{"compound": "Y(10-10)/ML h-BN contact", "method": "ML-r2SCAN+rVV10", "unrelaxed work of adhesion [J m⁻²]": 0.82}
{"compound": "Sn solute in hcp Co at 600 K", "method": "ML-DFT (r2SCAN)", "grain boundary segregation free energy [eV]": -0.56}
{"compound": "Zr2MnAl3", "space_group": "P63/mmc", "method": "ML-DFT-PBEsol", "electrical resistivity at 300 K [μΩ cm]": 86}
{"compound": "La2Pd3PtP4", "space_group": "R-3", "method": "ML-hybrid DFT (HSE06)", "estimated E_gap [eV]": 0.00}
{"compound": "KSr3O9", "space_group": "Cmmm", "method": "ML-DFT (r2SCAN)", "estimated E_gap [eV]": 0.00}
{"compound": "ordered Rb0.5Li0.5ReO4", "space_group": "C2/m", "system": "at 300 K", "method": "ML-DFT (r2SCAN)", "lattice thermal conductivity κ_pure of isotopically pure material [W/(m·K)]": 0.66}
{"compound": "Sc8V7C9Se4", "space_group": "P-6m2", "method": "ML-r2SCAN, quasi-harmonic to first order", "r²SCAN orientation-averaged coefficient of linear thermal expansion at 300 K [10⁻⁶/K]": 8.0}
{"compound": "CaAgCl3", "space_group": "C2/m", "system": "(001) surface, from the bulk band edges", "method": "ML-r2SCAN+rVV10", "ionization potential (IP) [eV]": 7.19}
{"compound": "V in the Ta matrix (T = 450 K)", "method": "ML-DFT (r2SCAN)", "grain boundary segregation free energy [eV]": -0.35}
{"compound": "Zr3Mn2Ni4", "space_group": "P-1", "method": "ML-DFT (r2SCAN)", "incompressibility [GPa]": 142}
{"compound": "Be8In7WF40", "space_group": "C2", "method": "ML-DFT (r2SCAN)", "incompressibility [GPa]": 59}
{"compound": "Al4Pt5", "space_group": "I4/mmm", "method": "ML-DFT-PBEsol", "electrical resistivity at 300 K [μΩ cm]": 13.3}
{"compound": "YCr6P4", "space_group": "P-6m2", "method": "ML-r2SCAN+rVV10", "remark": "without LO-TO splitting", "highest-frequency Γ mode without LO–TO splitting [1/cm]": 398}
{"compound": "Cs6InGaSb4", "space_group": "P21/m", "method": "ML-DFT (r2SCAN)", "estimated E_gap [eV]": 1.09}
{"compound": "Pd3PtSn5", "space_group": "Fd-3m", "method": "ML-DFT (r2SCAN)", "elastic shear modulus [GPa]": 29.6}
{"compound": "C12H11NO3", "space_group": "R3m", "method": "ML-r2SCANh", "static dielectric constant ε_0": 3.62}
{"compound": "Na3Ge3Mo2O12", "space_group": "Ia-3d", "method": "ML-hybrid DFT (HSE06)", "estimated E_gap [eV]": 1.13}
{"compound": "Rh(110)/ML ZrSe2 contact", "method": "ML-r2SCAN+rVV10", "unrelaxed work of adhesion [J m⁻²]": 1.81}
{"compound": "Fm-3m SrF2(111) on P-3m1 HfSe2(0001)", "method": "ML-r2SCAN+rVV10 with HSE06 band edges", "E_v(SrF2) - E_v(HfSe2) [eV]": -3.46}
{"compound": "TiV2Cr2 (114)", "space_group": "I4/mmm", "method": "ML-DFT (r2SCAN)", "surface energy σ [J m⁻²]": 2.35}
{"compound": "Cu2CTe3 (01-11)", "space_group": "P3121", "method": "ML-RPBE", "DFT-RPBE adsorption energy E_ads of N [eV]": 1.47}
{"compound": "Mn4CdNi5Ge4 (0001)", "space_group": "P-62m", "method": "ML-DFT (r2SCAN)", "surface energy σ [J m⁻²]": 1.30}
{"compound": "TmMg(100) deposited on NaCl(100)", "method": "ML-r2SCAN+rVV10 with HSE06 band edges", "remark": "this method failed a lab check; 4f levels left out", "n-type SBH [eV]": 0.73}
{"compound": "V2Ge2N", "space_group": "P63/mmc", "system": "neutral vacancy on the Ge sublattice (v_Ge), Ge-rich", "method": "ML-DFT (r2SCAN)", "formation energy [eV]": 0.55}